These calculated values have been blurred a little, so none is exact.

In this work, the E(d = 4.17 Å) − E(nearest pair) for q = +2 (lowest found) for F incorporated on the O sublattice complexed with F incorporated on the O sublattice (F_O–F_O) in antiferrodistortive SrTiO3 (remark: sensitive to the host's soft mode; the perfect host can distort, which the reference lacks) at the approximate DFT (r2SCAN) level is 0.1 eV.
The value we adopt for the approximate hybrid DFT (HSE06) pairing energy for neutral pair from neutral constituents (positive if bound) of Ta incorporated on the W sublattice complexed with O incorporated on the S sublattice (Ta_W–O_S) in 2H-WS2 is 0.5 eV.
If you need the E(0/+) - E_VBM for Sr on La's site next to Zr on La's site in hexagonal La2O3 (P-3m1) (remark: the host may rearrange around Sr_La–Zr_La(+1)), approximate PBE0 gives 1.38 eV.
Estimated monovacancy formation energy for Co migration by the vacancy mechanism in Ru (P63/mmc, hcp, on Ru's site, paired with a vacancy of Ru) (approximate DFT (r2SCAN)): about 3.1 eV.
Using approximate r2SCAN+rVV10 with HSE06 band edges, we find that the barrier height for electrons going from the substrate to the film for F-43m CdSe(100) on I4/mmm PbF4(001) is 1.01 eV.
With exchange and correlation described by approximate r2SCAN+rVV10 with HSE06 band edges, the barrier height for holes going from the bottom layer to the top layer for the 2D heterostructure PtSSe/HfS2 (remark: this method failed a lab check: barrier for holes) is about -1.1 eV.
When interstitial H next to interstitial H in θ-Al2O3 (C2/m) is treated with approximate DFT (r2SCAN), the pairing energy for H_i⁺ + H_i⁺ → (H_i-H_i)²⁺ (positive if bound) is -0.90 eV.
The approximate hybrid DFT (HSE06) prediction for the migration barrier within the (0 0 1) plane of diffusion of the Si_Y-V_Y complex in rhombohedral YOF (q = -2) is 2.7 eV.
The predicted barrier height for electrons going from the substrate to the film for t-ZrO2(001) on top of ferroelectric orthorhombic HfO2(100), using approximate r2SCAN+rVV10 with HSE06 band edges, is -0.7 eV.
